Neural-network predictions

Q: What does ML-r²SCAN, quasi-harmonic to first order give for Ni4PdSe8 in C2/m?
A: The mean linear thermal expansion at 300 K by r2SCAN is 12.3 10⁻⁶/K.